# Estimates from a network trained on simulations for known or invented materials (not first-principles results)

amorphous Zr42Fe34Hf24 oxide by ML-r2SCAN with HSE06's shift (remark: a learned potential made the glass; this method failed a lab check) => predicted Tauc bandgap E<sub>g</sub> 4.33 eV
Ge–As–Se–S glass (19 at.% Ge, 4 at.% As, 17 at.% Se and 60 at.% S) by ML-r2SCAN with HSE06's shift (remark: a learned potential made the glass; this method failed a lab check) => predicted Tauc bandgap E<sub>g</sub> 2.24 eV
GaZrO<sub>x</sub> glass (Ga:Zr = 78:22) by ML-r2SCAN with HSE06's shift (remark: a learned potential made the glass; this method failed a lab check) => predicted Tauc bandgap E<sub>g</sub> 4.18 eV
Ge–Si–Se–S glass (31 at.% Ge, 19 at.% Si, 32 at.% Se and 18 at.% S) by ML-r2SCAN with HSE06's shift (remark: a learned potential made the glass; this method failed a lab check) => predicted Tauc bandgap E<sub>g</sub> 1.21 eV
Hf<sub>0.52</sub>Al<sub>0.33</sub>Ti<sub>0.15</sub>O<sub>x</sub> glass by ML-r2SCAN with HSE06's shift (remark: a learned potential made the glass; this method failed a lab check) => predicted Tauc bandgap E<sub>g</sub> 4.31 eV
amorphous Sb45Ag7Se48 by ML-r2SCAN with HSE06's shift (remark: a learned potential made the glass; this method failed a lab check) => predicted Tauc bandgap E<sub>g</sub> 0.84 eV
tantalum-tellurium glass (30 at.% Ta and 70 at.% Te) by ML-r2SCAN with HSE06's shift (remark: a learned potential made the glass; this method failed a lab check) => predicted Tauc bandgap E<sub>g</sub> 1.30 eV
amorphous S27Se73 by ML-r2SCAN with HSE06's shift (remark: a learned potential made the glass; this method failed a lab check) => predicted Tauc bandgap E<sub>g</sub> 1.66 eV